| Compound | Space group | Functional | Remark | Result |
|---|---|---|---|---|
| S4Ge2O9Cl2 | P321, trigonal | ML-r²SCAN+U+rVV10 | - | Young's modulus of elasticity 23.0 GPa |
| Ir2O3F | P321, trigonal | ML-r²SCAN | - | average interband contribution to Im(ε) in the 800–2500 nm range 16.7 |
| Al2SiS3 | P-1, triclinic | ML-r²SCAN+rVV10 and r²SCAN | - | mean energy of the longitudinal polar phonons 50.7 meV |
| TaRh3 deposited on In2AsP(110) | - | ML-r²SCAN with HSE06 band edges | this method failed a lab check | hole barrier height 0.74 eV |